Crystal & Theory & Remark & Work of separation [J/m²] \\
\hline
CoAl(110)/berlinite-structured GaPO$_4$(01$\bar{1}$2) interface & ML-r2SCAN+rVV10 & this method failed a lab check & 1.15 \\
Pb(001)/rock salt-structured HfN(110) interface & ML-r2SCAN+rVV10 & this method failed a lab check & 1.79 \\
In(101)/anti-rutile-structured Ti$_2$N(111) interface & ML-r2SCAN+rVV10 & this method failed a lab check & 1.85 \\
TiN(001)/cubic perovskite-structured KMgF$_3$(110) interface & ML-r2SCAN+rVV10 & this method failed a lab check & 0.63 \\
Cu(001) on MoB2(01−12) (rhombohedral MoB2 structure) & ML-r2SCAN+rVV10 & this method failed a lab check & 3.36 \\
Os(0001)/Ti-terminated 211 MAX-structured Ti$_2$SnC(0001) interface & ML-r2SCAN+rVV10 & this method failed a lab check & 5.93 \\
Ir(001)/ζ-Fe2N-structured W$_2$C(111) interface & ML-r2SCAN+rVV10 & this method failed a lab check & 4.91 \\
CuAu(101)/ThH2-structured Pt$_2$Si(100) interface & ML-r2SCAN+rVV10 & this method failed a lab check & 2.72 \\
Cu(111)/TiO$_2$(001) (brookite type) interface & ML-r2SCAN+rVV10 & this method failed a lab check & 0.97 \\
CuAu(101)/N-terminated TaN(11$\bar{2}$1) (ε-TaN type) interface & ML-r2SCAN+rVV10 & this method failed a lab check & 2.16 \\
Co(0001)/HfO$_2$(100) (polar orthorhombic hafnia type) interface & ML-r2SCAN+rVV10 & this method failed a lab check & 1.45 \\
Ni(111)/Sn-terminated 211 MAX-structured Zr$_2$SnC(0001) interface & ML-r2SCAN+rVV10 & this method failed a lab check & 3.30 \\
La(001)/fluorite-structured NiSi$_2$(110) interface & ML-r2SCAN+rVV10 & this method failed a lab check & 2.93 \\
Zn(0001) on BeAl2O4(101) (olivine structure) & ML-r2SCAN+rVV10 & this method failed a lab check & 0.75 \\
Al$_3$Sc(111)/antifluorite-structured Na$_2$O(111) interface & ML-r2SCAN+rVV10 & this method failed a lab check & 0.57 \\
TiN(001) on VN(110) (rock salt structure) & ML-r2SCAN+rVV10 & this method failed a lab check & 2.51 \\
Ru(0001)/Al-terminated 211 MAX-structured Ta$_2$AlC(0001) interface & ML-r2SCAN+rVV10 & this method failed a lab check & 4.93 \\
Ag(111)/ζ-Fe2N-structured V$_2$C(111) interface & ML-r2SCAN+rVV10 & this method failed a lab check & 2.33 \\
Ga(010)/anti-rutile-structured Ti$_2$N(111) interface & ML-r2SCAN+rVV10 & this method failed a lab check & 2.25 \\
Co(0001)/CoO-terminated delafossite-structured PtCoO$_2$(01$\bar{1}$1) interface & ML-r2SCAN+rVV10 & this method failed a lab check & 2.87 \\
La(111)/Ga$_2$O$_3$(01$\bar{1}$2) (corundum type) interface & ML-r2SCAN+rVV10 & this method failed a lab check & 2.76 \\
Zn(0001) on Pt2Si(100) (ThH2 structure) & ML-r2SCAN+rVV10 & this method failed a lab check & 2.17 \\
Co(0001)/Al-terminated γ-LiAlO2-structured LiAlO$_2$(101) interface & ML-r2SCAN+rVV10 & this method failed a lab check & 1.58 \\
Zn(0001)/pseudobrookite-structured Ta$_3$N$_5$(011) interface & ML-r2SCAN+rVV10 & this method failed a lab check & 0.81 \\